ML estimates for possibly hypothetical materials (not first-principles results)

## P63/mcm Zr5Al3C(10-11) on F-43m ScPdSb(110)
ML-r2SCAN+rVV10 results
remark: this method failed a lab check
interface separation energy: 2.41 J m⁻²

## amorphous Y86Si14 oxide
ML-r2SCAN+rVV10 results
remark: a learned potential made the glass
density: 4.86 g/cm^3

## CsAcF4 (space group P4/mmm)
ML-r2SCAN+U results
electron effective mass m*: 0.52 mₑ

## monolayer BiOCl on Sb(01-12)
ML-r2SCAN+rVV10 with HSE06 band edges results
remark: this method failed a lab check
φ$_{Bn}$: -0.17 eV

## GeTe$_2$ gate dielectric on Ge
ML-r2SCAN with hybrid band edges results
remark: a learned potential made the glass; this method failed a lab check
CBO (barrier for electrons): 1.14 eV

## zinc titanium oxide (ZnTiO$_3$) (space group P1), (001) surface plane
ML-r2SCAN results
ionization potential: 6.77 eV

## WSeS (space group P-6m2), interstitial H
ML-HSE06 results
remark: further charges may be stable
E(1+/0) - E$_{VBM}$: 1.12 eV

## amorphous Si80B14H6 at 2.071 g/cm³
ML-r2SCAN results
remark: a learned potential made the glass
static relative permittivity: 16.2

## GdSc$_3$Ti$_2$Ag$_4$O$_{12}$ (space group P1)
ML-r2SCAN results
electron effective mass m*: 1.19 mₑ

## CaSiAs2 (space group I-42d)
ML-r2SCANh results
remark: without LO-TO splitting
top zone-centre optical mode: 412 cm-1

## Sr$_2$O(VO$_4$) (space group C2/c)
ML-r2SCAN+U and PBEsol+U results
ε$_∞$: 3.44

## hafnium zirconium zinc oxide (HfZrZn$_2$O$_6$) (space group P3m1)
ML-HSE06, on the structure from r2SCAN results
ε$_∞$ (HSE06): 4.07